{"compound": "La0.39Zn0.35W0.26Ox glass", "method": "ML-r2SCAN+rVV10", "remark": "a learned potential made the glass", "Young's modulus E [GPa]": 68}
{"compound": "lithium selenide", "space_group": "Pnma", "method": "ML-DFT (r2SCAN)", "effective mass of holes [m_e]": 0.9}
{"compound": "ordered Zr0.5Ti0.5C", "space_group": "R-3m", "system": "(10-14) surface plane", "method": "ML-DFT (r2SCAN)", "work function Φ [eV]": 4.3}
{"compound": "CaSiP2", "space_group": "Pna2_1", "method": "ML-r2SCAN+rVV10", "estimated energy band gap [eV]": 1.7}
{"compound": "cubic potassium magnesium fluoride (100) deposited on zircon-type gadolinium vanadate (100)", "method": "ML-r2SCAN+rVV10", "remark": "this method failed a lab check", "work of separation (WoS) [J/m²]": 0.9}
{"compound": "Sc2Ni15O19", "space_group": "P2", "method": "ML-DFT (r2SCAN)", "remark": "without LO-TO splitting", "top zone-centre optical mode [cm^-1]": 603}
{"compound": "Ta-La-O-N glass (cation ratio Ta:La = 78:22, N/(N+O) = 0.11)", "method": "ML-r2SCAN+rVV10", "remark": "a learned potential made the glass", "mass density [g/cm³]": 7.7}
{"compound": "Sr2AlSbO6", "space_group": "Fm-3m", "method": "ML-G0W0 with spin-orbit coupling", "estimated energy band gap [eV]": 5.0}